Estimates for ideal, clean interfaces

Crystal; Functional; Remark; Ideal work of separation [J m⁻²]
I4/mcm Nb5Si3 (110)/Fm-3m Pb (100) stack; ML-r2SCAN+rVV10; -; 2.4
rock salt-structured NaF (110)–Mo (110) interface; ML-r2SCAN+rVV10; this method failed a lab check: a work of adhesion's change between two substrates; 0.6
Pm-3m TiRu (111)/P63/mmc Nb2AlC (0001) stack; ML-r2SCAN+rVV10; -; 4.9
P63/mmc MnSb (10-10)/P41212 SiO2 (100) stack; ML-r2SCAN+rVV10; this method failed a lab check: work of separation; 1.5
P213 RhSi(111) on Fm-3m Ca(111); ML-r2SCAN+rVV10; -; 3.1
Sr-terminated orthorhombic perovskite-structured SrZrO3 (010)–Au (001) interface; ML-r2SCAN+rVV10; this method failed a lab check: a work of adhesion's change between two substrates; 0.9
Mg-terminated cubic perovskite-structured KMgF3 (001)–Ca (111) interface; ML-r2SCAN+rVV10; this method failed a lab check: a work of adhesion's change between two substrates; 0.4
P63/mmc RhTe (10-10)/P4/nmm BaHCl (101) stack; ML-r2SCAN+rVV10; this method failed a lab check: work of separation; 0.2
Fm-3m LaTe (100)/Fm-3m NiO (100) stack; ML-r2SCAN+rVV10; this method failed a lab check: work of separation; 0.8
I4/mmm Sr4P2O (001)/Fm-3m KI (110) stack; ML-r2SCAN+rVV10; -; 0.4
R-3m PtCoO2(0001) on R-3m Bi(01-12); ML-r2SCAN+rVV10; -; 3.5
Pm-3m ScPd3 (110)/Pnma CaTiO3 (100) stack; ML-r2SCAN+rVV10; this method failed a lab check: work of separation; 2
P4/nmm CuMnAs (001)/Pnma ZrPtGe (001) stack; ML-r2SCAN+rVV10; -; 3.2
Pnma Ni2Si (001)/Im-3m W (110) stack; ML-r2SCAN+rVV10; -; 5.1
Pmmn Cu3Al (100)/Pnma TiB (001) stack; ML-r2SCAN+rVV10; -; 3.5
Zr(0001) on Ta-ended TaN(0001) (ε-TaN structure); ML-r2SCAN+rVV10; this method has passed no lab check, and failed one on pairs that react; 4.7
P4/mmm TiAl (110)/Pm-3m TmAu (100) stack; ML-r2SCAN+rVV10; -; 2.8
I4/mcm TiSb2 (101)/R-3m Ba3V2O8 (01-15) stack; ML-r2SCAN+rVV10; this method failed a lab check: work of separation; 1.1
Pm-3m MgPd (111)/R-3m RbSmO2 (10-14) stack; ML-r2SCAN+rVV10; this method failed a lab check: work of separation; 0.9
Pm-3m SrTiO3 (110)/Cmcm DyCl3 (010) stack; ML-r2SCAN+rVV10; -; 0.4
I4/mmm Th2N2Te(101) on I41/amd HfSiO4(110); ML-r2SCAN+rVV10; -; 0.7
P4132 Ta3Al2C (110)/P41212 SiO2 (100) stack; ML-r2SCAN+rVV10; this method failed a lab check: work of separation; 2.8
Pbcn V2C (010)/P4/mmm NbIr (101) stack; ML-r2SCAN+rVV10; -; 5.2
Im-3m Mo(110) on Pmmn RuB2(100); ML-r2SCAN+rVV10; -; 5
P-3m1 SiTe2 (10-10)/Fm-3m Cu (111) stack; ML-r2SCAN+rVV10; -; 1.3
Fd-3m LaMg2(111) on Pm-3m NdHg(111); ML-r2SCAN+rVV10; -; 1.8
P63/mmc Ti3Al (0001)/F-43m NiMnSb (100) stack; ML-r2SCAN+rVV10; -; 3.8
CuPd(110) on Mo2C(101) (ζ-Fe2N structure); ML-r2SCAN+rVV10; this method has passed no lab check, and failed one on pairs that react; 3.5
Pm-3m LaPb3 (100)/Ibam Ba2ZnSb2 (010) stack; ML-r2SCAN+rVV10; this method failed a lab check: work of separation; 1
Fm-3m Cu (100)/Fd-3m LaPt2 (111) stack; ML-r2SCAN+rVV10; -; 2.8
Cmcm HfGe2 (010)/Fm-3m LaS (100) stack; ML-r2SCAN+rVV10; -; 2
Fd-3m LuIr2(100) on R-3m Bi2Te3(0001); ML-r2SCAN+rVV10; this method failed a lab check: work of separation; 1.7